Machine-learning estimates, not calculations

According to ML-HSE06, Al on Ga's site next to Hf on In's site in InGaZnO4 [P2/m] (an ordered alloy) has a binding energy of the complex (isolated defects minus complex) for (Al_Ga-Hf_In)⁺ formed from Al_Ga⁰ + Hf_In⁺ of 0.06 eV.
At the ML-predicted HSE06 level, Si on As's site next to Zn on Ga's site in CuAu-I ordered InGaAs2 [P-4m2] (an ordered alloy) (remark: shallow levels aren't counted) shows a (0/-) acceptor level below the conduction band of 0.5 eV.
According to estimated HSE06, the Ge–vacancy pair in C (carbon) [Fd-3m, cubic] has a binding energy of the complex (isolated defects minus complex) for (Ge_C-Va_C)⁻ formed from Ge_C⁰ + Va_C⁻ of 6.71 eV.
According to estimated HSE06, a pair made of a Sn atom occupying a Hf lattice site and a Ga atom occupying a Si lattice site in hafnon (hafnium orthosilicate) (remark: shallow levels aren't counted) has a (-/3-) transition level above the valence band of 5.58 eV.
According to ML-estimated HSE06, a pair made of a W atom occupying an Al lattice site and a Mg atom occupying an Al lattice site in θ-aluminium oxide has a binding energy of the complex (isolated defects minus complex) for (Mg_Al-W_Al)²⁻ formed from Mg_Al⁻ + W_Al⁻ of -0.38 eV.
According to surrogate r2SCAN, diffusion of the C_N-Va_N complex in β-silicon nitride (doubly positive) has a migration barrier of 4.02 eV.
At the ML-estimated HSE06 level, Be on Si's site next to Mo on C's site in 3C-SiC [F-43m] shows a binding energy of the complex (isolated defects minus complex) for neutral pair from neutral constituents of 5.55 eV.
At the estimated HSE06 level, a pair made of a Ca atom occupying a Ge lattice site and a C atom occupying a Ge lattice site in rutile germanium oxide [P42/mnm, tetragonal] (remark: shallow levels aren't counted) shows a (0/-) acceptor level above the valence band of 1.17 eV.